# Predictions of a model fitted to DFT for materials that may not exist

MoO$_{7}$RhTa (space group P$\bar{3}$m1, trigonal) was studied in ML-r2SCAN, where its ε$_{elec}$ from r2SCAN equals 5.58. amorphous 81.6ZrO$_{2}$–16.3PbO–2Al$_{2}$O$_{3}$ (mol%) was studied in ML-r²SCAN with HSE06's shift (remark: a learned potential made the glass; this method failed a lab check), where its predicted E$_{Tauc}$ equals 4.23 eV. ordered HgSe$_{0.5}$S$_{1.5}$ (space group Cmc2$_{1}$, orthorhombic) was studied in ML-r2SCAN, where its ε$_{elec}$ from r2SCAN equals 7.83. Within ML-r2SCAN, the MgLa/ZnTe (110) contact is found to have an interfacial energy of -1.95 J m⁻². Within ML-r²SCAN+rVV10, a-C$_{37}$H$_{36}$Si$_{27}$ (mass density 1.772 g cm⁻³) (remark: a learned potential made the glass) is found to have a ΔE$_{form}$ of 0.04 eV/atom. Within ML-HSE06, DyBi2Sb23 (space group P-6m2) (remark: 4f levels left out) is found to have a predicted bandgap energy of 0.00 eV. The (20-1) surface of KAg3Te2 (space group C2/m) was studied in ML-r²SCAN+rVV10, where its IP equals 4.05 eV. Within ML-r2SCAN, TlPd2TiO5 (space group Imma) is found to have a G-modulus of 45.5 GPa. Nb$_{2}$S(001) surface (space group Pbcn, orthorhombic) was studied in ML-RPBE, where its Cl adsorption energy (RPBE) equals -1.85 eV. β-Al0.5In0.5GaO3/β-Al1.5Ga0.5O3 on β-Al0.25In0.25Ga1.5O3(001) was studied in an ML model of a dielectric-dependent hybrid + SOC (remark: this method failed a lab check), where its conduction-band offset (β-Al$_{1.5}$Ga$_{0.5}$O$_{3}$ minus β-Al$_{0.5}$In$_{0.5}$GaO$_{3}$) equals 1.18 eV. Within ML-r²SCAN, quasi-harmonic to first order, Co$_{3}$Ge$_{4}$Pd$_{3}$Sb$_{2}$ (space group P$\bar{3}$1m, trigonal) is found to have a r²SCAN orientation-averaged coefficient of linear thermal expansion at 300 K of 12.4 ×10⁻⁶ K⁻¹. Within ML-r²SCAN+U, C$_{3}$FeMnO$_{9}$ (space group Pca2$_{1}$, orthorhombic) (remark: without LO-TO splitting) is found to have an ω$_{max}$(Γ) of 1615 1/cm. the KTa$_{0.5}$Nb$_{0.5}$O$_{3}$–NaNbO$_{3}$ heterointerface, strained to YInO$_{3}$ (001) was studied in an ML model of a dielectric-dependent hybrid + SOC (remark: this method failed a lab check), where its valence-band offset (KTa$_{0.5}$Nb$_{0.5}$O$_{3}$ minus NaNbO$_{3}$) equals -0.06 eV. Within ML-r2SCAN, LaO$_{6}$SbZr(30$\bar{3}$1) surface (space group P$\bar{3}$1c, trigonal) (from the bulk band edges) is found to have an IP of 7.25 eV. CrCuO$_{12}$V$_{4}$ (space group C2, monoclinic) was studied in ML-r²SCAN+U, where its G-modulus equals 32.6 GPa. Within ML-RPBE, the (0001) surface of Ta5Ti12Fe5Ir2 (space group P63/mmc) is found to have a H adsorption energy (RPBE) of -0.97 eV.